A fitted model's guesses:

compound  space group  theory  elastic constant (C11) [GPa]
Ti2Fe3Ni9B4Pd18  P4/mmm  ML-r²SCAN  285
tetragonal CoPd$_5$Au$_2$  I4/mmm  ML-r²SCAN  231
orthorhombic Ce$_{14}$Sc$_3$Al$_4$In$_6$  Amm2  ML-r²SCAN  81
SrTeS₃  Pna2₁  ML-r²SCAN+rVV10  55
Ti10Ga6N  P-31m  ML-r²SCAN  269
tetragonal Li$_3$SnTe  P4/nmm  ML-r²SCAN  54
CaS2  Pa-3  ML-r²SCAN  75
cubic Zr$_2$Ge$_3$Ga$_8$  I$\bar{4}$3d  ML-r²SCAN  138
tetragonal Ca$_2$Y$_3$Sc$_2$Al$_7$Ni$_{22}$  P4mm  ML-r²SCAN  202
cubic Zr$_6$Au$_{23}$Bi  Fm$\bar{3}$m  ML-r²SCAN  182
tetragonal Nb$_4$VMn$_5$  P4/mmm  ML-r²SCAN  263
tetragonal Ba$_2$Al$_2$Sn$_5$  P4/mmm  ML-r²SCAN  64
hexagonal CsZr$_4$N$_5$  P6$_3$/mmc  ML-r²SCAN  351
monoclinic C$_{16}$H$_{12}$Hf$_2$O$_5$Cd  P2$_1$  ML-r²SCAN+rVV10  45
Pd₄ErB  P6/mmm  ML-r²SCAN  256
orthorhombic ordered Hf$_{1.5}$Zr$_{0.5}$Ga  Fmm2  ML-r²SCAN  216